a-Al2O3 with a largely disordered IrHf overlayer, interfacial oxygen 7 nm⁻² by ML-r²SCAN (remark: a learned potential made the glass; this method failed a lab check) → effective workfunction Φ_eff 4.14 eV
a-ZrO2 with a crystalline SbSc overlayer by ML-r²SCAN (remark: a learned potential made the glass; this method failed a lab check) → effective workfunction Φ_eff 3.63 eV
a-Al2O3 with an IrRh overlayer by ML-r²SCAN (remark: a learned potential made the glass; this method failed a lab check) → effective workfunction Φ_eff 4.89 eV
a-HfSiO4 with a crystalline Mo3TaN4 overlayer by ML-r²SCAN (remark: a learned potential made the glass; this method failed a lab check) → effective workfunction Φ_eff 4.10 eV
a-HfO2 with a crystalline Hf3WC4 overlayer by ML-r²SCAN (remark: a learned potential made the glass; this method failed a lab check) → effective workfunction Φ_eff 3.96 eV
a-HfO2 with a Pb3Os overlayer, interfacial oxygen 7 nm⁻² by ML-r²SCAN (remark: a learned potential made the glass; this method failed a lab check) → effective workfunction Φ_eff 4.69 eV
BiTa on amorphous SiO2 by ML-r²SCAN (remark: a learned potential made the glass; this method failed a lab check) → effective workfunction Φ_eff 4.10 eV
a-HfSiO4 with a crystalline Nb3W overlayer, interfacial oxygen 7 nm⁻² by ML-r²SCAN (remark: a learned potential made the glass; this method failed a lab check) → effective workfunction Φ_eff 4.47 eV
a-SiO2 with a largely disordered Ca3Ir overlayer by ML-r²SCAN (remark: a learned potential made the glass; this method failed a lab check) → effective workfunction Φ_eff 2.93 eV
Ru3Ti on amorphous SiO2 by ML-r²SCAN (remark: a learned potential made the glass; this method failed a lab check) → effective workfunction Φ_eff 4.22 eV
a-ZrO2 with an AgPt overlayer, interfacial oxygen 4.5 nm⁻² by ML-r²SCAN (remark: a learned potential made the glass; this method failed a lab check) → effective workfunction Φ_eff 5.70 eV
a-ZrO2 with a Hf3Bi overlayer by ML-r²SCAN (remark: a learned potential made the glass; this method failed a lab check) → effective workfunction Φ_eff 3.64 eV
a-Al2O3 with a BaPb overlayer by ML-r²SCAN (remark: a learned potential made the glass; this method failed a lab check) → effective workfunction Φ_eff 3.28 eV
a-Al2O3 with a Ru3Ca overlayer, interfacial oxygen 7 nm⁻² by ML-r²SCAN (remark: a learned potential made the glass; this method failed a lab check) → effective workfunction Φ_eff 3.74 eV
Hf3Sb on amorphous ZrO2 by ML-r²SCAN (remark: a learned potential made the glass; this method failed a lab check) → effective workfunction Φ_eff 3.67 eV
a-HfO2 with a LaZr overlayer by ML-r²SCAN (remark: a learned potential made the glass; this method failed a lab check) → effective workfunction Φ_eff 3.31 eV
a-Al2O3 with a largely disordered HfIr overlayer by ML-r²SCAN (remark: a learned potential made the glass; this method failed a lab check) → effective workfunction Φ_eff 3.87 eV
BiY on amorphous HfO2 by ML-r²SCAN (remark: a learned potential made the glass; this method failed a lab check) → effective workfunction Φ_eff 3.36 eV
a-Al2O3 with a Ga3Zr overlayer by ML-r²SCAN (remark: a learned potential made the glass; this method failed a lab check) → effective workfunction Φ_eff 3.99 eV
a-HfO2 with a Mg3Si overlayer by ML-r²SCAN (remark: a learned potential made the glass; this method failed a lab check) → effective workfunction Φ_eff 3.24 eV
a-Al2O3 with a Mn3Mg overlayer, interfacial oxygen 2 nm⁻² by ML-r²SCAN (remark: a learned potential made the glass; this method failed a lab check) → effective workfunction Φ_eff 3.59 eV
a-Al2O3 with a Sr3Al overlayer by ML-r²SCAN (remark: a learned potential made the glass; this method failed a lab check) → effective workfunction Φ_eff 3.24 eV
a-ZrO2 with a Ca3Cr overlayer by ML-r²SCAN (remark: a learned potential made the glass; this method failed a lab check) → effective workfunction Φ_eff 3.56 eV
a-HfO2 with a LaAl overlayer by ML-r²SCAN (remark: a learned potential made the glass; this method failed a lab check) → effective workfunction Φ_eff 3.29 eV